Values estimated by a neural network for materials that may not exist

P4_32_12 Y2Ge2O7(100)/R-3m GeSb2Te4(0001) junction
functional: ML-r2SCAN+rVV10
remark: this method failed a lab check
ideal work of separation: 0.27 J m-2

Fm-3m Rb2TeCl6(110) on P-3m1 SnS2(0001)
functional: ML-r2SCAN+rVV10
remark: this method failed a lab check
ideal work of separation: 0.17 J m-2

Fddd Ag2SO4(001) on Fm-3m HfO2(110)
functional: ML-r2SCAN+rVV10
remark: this method failed a lab check
ideal work of separation: 1.36 J m-2

F-43m GaP(100)/Pnma Sb2Se3(100) junction, coincidence cell 2
functional: ML-r2SCAN+rVV10
remark: this method failed a lab check
ideal work of separation: 0.59 J m-2

P3_121 Te(10-10)/P6_3/mcm Zr5Ge3(0001) junction
functional: ML-r2SCAN+rVV10
remark: this method failed a lab check
ideal work of separation: 3.02 J m-2

Pm-3m YZn(100)/Pmmn Ag3Sn(001) junction
functional: ML-r2SCAN+rVV10
remark: this method failed a lab check
ideal work of separation: 2.42 J m-2

P-6m2 InSe(0001)/Fm-3m HfO2(111) junction
functional: ML-r2SCAN+rVV10
remark: this method failed a lab check
ideal work of separation: 0.32 J m-2

I4/mmm Ba2SnO4(001)/Cmcm YGe3(010) junction
functional: ML-r2SCAN+rVV10
remark: this method failed a lab check
ideal work of separation: 1.35 J m-2

I4/mcm TiSb2(101)/Pm-3m YHg(110) junction
functional: ML-r2SCAN+rVV10
remark: this method failed a lab check
ideal work of separation: 2.00 J m-2

R-3c LaCuO3(11-20)/P6/mmm MgB2(10-11) junction
functional: ML-r2SCAN+rVV10
remark: this method failed a lab check
ideal work of separation: 4.81 J m-2

Pnma Sb2S3(100)/P-43m Cu3PS4(110) junction
functional: ML-r2SCAN+rVV10
remark: this method failed a lab check
ideal work of separation: 0.34 J m-2

I4/mcm Mo5Ge3(110)/Ia-3d Y3Al5O12(110) junction
functional: ML-r2SCAN+rVV10
remark: this method failed a lab check
ideal work of separation: 1.99 J m-2

R3m NiS(11-20) on P-3m1 CaMg2N2(10-11)
functional: ML-r2SCAN+rVV10
remark: this method failed a lab check
ideal work of separation: 1.07 J m-2

Pnma YF3(101) on P-3m1 HfS2(0001)
functional: ML-r2SCAN+rVV10
remark: this method failed a lab check
ideal work of separation: 0.30 J m-2

Fm-3m Co2FeAl(110)/Cmc2_1 BaZnF4(110) junction, coincidence cell 3
functional: ML-r2SCAN+rVV10
remark: this method failed a lab check
ideal work of separation: 0.84 J m-2

P-6m2 WC(10-10)/F-43m GaAs(110) junction
functional: ML-r2SCAN+rVV10
remark: this method failed a lab check
ideal work of separation: 1.70 J m-2

P6/mmm YSi2(10-10) on Pm-3m Sr3SnO(110)
functional: ML-r2SCAN+rVV10
remark: this method failed a lab check
ideal work of separation: 1.09 J m-2

Fm-3m HoAs(100)/Ia-3 Dy2O3(110) junction
functional: ML-r2SCAN+rVV10
remark: this method failed a lab check
ideal work of separation: 1.05 J m-2

Pnma Nb2C(100)/Pnma GeS(100) junction
functional: ML-r2SCAN+rVV10
remark: this method failed a lab check
ideal work of separation: 2.67 J m-2

Fm-3m ScSe(100)/R-3m PtCoO2(0001) junction
functional: ML-r2SCAN+rVV10
remark: this method failed a lab check
ideal work of separation: 4.59 J m-2

P6_3/mmc WSe2(0001)/Pmmm KAuO2(011) junction
functional: ML-r2SCAN+rVV10
remark: this method failed a lab check
ideal work of separation: 0.32 J m-2

Pa-3 PdSb2(110)/P4_2/nmc ZrO2(101) junction
functional: ML-r2SCAN+rVV10
remark: this method failed a lab check
ideal work of separation: 0.59 J m-2

R-3m PtCoO2(01-12)/Pm-3m Ba3SnO(100) junction, coincidence cell 2
functional: ML-r2SCAN+rVV10
remark: this method failed a lab check
ideal work of separation: 1.94 J m-2

R-3m Tl2O(0001)/I4_1md NbAs(001) junction, coincidence cell 4
functional: ML-r2SCAN+rVV10
remark: this method failed a lab check
ideal work of separation: 1.88 J m-2

Fm-3m SrTe(100)/Fddd Ag2SeO4(011) junction
functional: ML-r2SCAN+rVV10
remark: this method failed a lab check
ideal work of separation: 0.92 J m-2

R-3m Bi(01-12)/P-3m1 CaZn2P2(0001) junction
functional: ML-r2SCAN+rVV10
remark: this method failed a lab check
ideal work of separation: 0.55 J m-2

Pm-3m BaNbO3(100)/Cmc2_1 SrBi2Ta2O9(100) junction
functional: ML-r2SCAN+rVV10
remark: this method failed a lab check
ideal work of separation: 2.22 J m-2

P4_2/mnm MgTa2O6(101)/Fm-3m Rb2S(111) junction
functional: ML-r2SCAN+rVV10
remark: this method failed a lab check
ideal work of separation: 0.56 J m-2

Pm-3m RuAl(110)/I-42d CuInSe2(110) junction
functional: ML-r2SCAN+rVV10
remark: this method failed a lab check
ideal work of separation: 2.02 J m-2

Fm-3m LiBr(110)/Pm-3m RbHgF3(110) junction
functional: ML-r2SCAN+rVV10
remark: this method failed a lab check
ideal work of separation: 0.83 J m-2

Pm-3m NiAl(111) on P-4m2 AlInP2(112) [zincblende (110)]
functional: ML-r2SCAN+rVV10
remark: this method failed a lab check
ideal work of separation: 2.23 J m-2

Pnma NdRhO3(100) on R-3m KLuS2(10-11), fit 2
functional: ML-r2SCAN+rVV10
remark: this method failed a lab check
ideal work of separation: 1.26 J m-2